Estimated by a model fitted to DFT

## hexagonal HfB2 (11-20)/tetragonal BaCu2O2 (100)
ML-estimated r2SCAN+rVV10 results
remark: this method failed a lab check: work of separation
interfacial work of separation: 2.58 J m-2

## cubic K2O (111)/rhombohedral Al4C3 (0001)
ML-estimated r2SCAN+rVV10 results
interfacial work of separation: 0.33 J m-2